{"formula": "cesium lithium plutonium telluride CsLiPuTe3", "sg": "Cmcm", "xc": "ML-r2SCAN+rVV10", "electron mass (along c) [m_e]": 6.0}
{"formula": "rhombohedral Bi4Te3 (10-11) contacted by TiSi2 (021) [Cmcm]", "xc": "ML-r2SCAN+rVV10 with HSE06 band edges", "remark": "this method failed a lab check", "hole barrier [eV]": 0.11}
{"formula": "Ca (111) bonded to MgTiO3 (0001)", "xc": "ML-r2SCAN+rVV10", "remark": "this method failed a lab check", "contact angle [degrees]": 2}
{"formula": "Ba10Sr3Ca4Sc9Pt2", "sg": "I41/amd", "xc": "ML-DFT (r2SCAN)", "interband ε2 (1.25 eV)": 22.0}